Formula & Space group & Case & Theory & Remark & Result \\
\hline
TiS3 monolayer on an IrO2(110) electrode & - & - & ML-r²SCAN+rVV10 with HSE06 band edges & this method failed a lab check & n-SBH 0.15 eV \\
cubic yttrium arsenide(311) & #216 & - & ML-r2SCAN meta-GGA & - & surface energy γ 0.86 J m-2 \\
K0.5Na0.5TaO3/BaSnO3 interface on a (001) AgNbO3 substrate & - & - & an ML model of a dielectric-dependent hybrid + spin-orbit coupling & this method failed a lab check & valence band lineup (K0.5Na0.5TaO3 measured from BaSnO3) 0.28 eV \\
rock salt-structured NaF(110)/RuAl(110) interface & - & - & ML-r²SCAN+rVV10 & this method failed a lab check & work of separation W_sep 0.60 J m-2 \\
amorphous (In2O3)0.613(SnO2)0.29(ZrO2)0.097 & - & - & ML-r2SCAN meta-GGA & a learned potential made the glass & low-frequency dielectric constant 16.5 \\
NbC(100) deposited on LiNbO3(11-20), coincidence cell 2 & - & - & ML-r²SCAN+rVV10 with HSE06 band edges & this method failed a lab check & n-SBH 0.78 eV \\
Bi2WO5(O2) & Pca21 & - & ML-r²SCAN+rVV10 & - & compression modulus 85 GPa \\
AlTiTaO6 & P21212 & - & ML-r²SCAN+rVV10 & - & modulus of elasticity in shear 116 GPa \\
rhombohedral Gd1 Rb2 S4 Y1 & #166 & - & ML-DFT (PBEsol) & - & E_form -1.93 eV/atom \\
Na8EuSn6 & P21/m & (001) surface & ML-r2SCAN meta-GGA & - & WF 2.58 eV \\
orthorhombic C2 Ta3 & #63 & - & ML-r²SCAN+rVV10 & - & E_form -0.70 eV/atom \\
orthorhombic O5 Sr4 Zn1(121) & #31 & - & ML-RPBE & - & H adsorption energy (RPBE) -0.06 eV \\
orthorhombic magnesium silicon nitride & #33 & - & ML-DFT (PBEsol) & - & εs 8.8 \\
monoclinic B2 Gd1 Na3 O6(001) & #4 & - & an ML model of the study of adsorption in HSE06 (starting from r²SCAN's structures) & - & adsorption energy E_ads of H at the HSE06 level 0.95 eV \\
Al(100) on MgF2(110) & - & - & ML-r²SCAN+rVV10 & this method failed a lab check & work of separation W_sep 0.36 J m-2 \\
monoclinic N3 S1 Y1 & #15 & absolute temperature 300 K & ML-r2SCAN meta-GGA & - & κL (isotopically pure) 5.5 W m⁻¹ K⁻¹ \\